Surrogate-model predictions

{"formula": "Fm-3m Pb(111) on Pm-3n Mo3Ga(111)", "xc": "surrogate r2SCAN+rVV10", "work of separation [J/m²]": 2.67}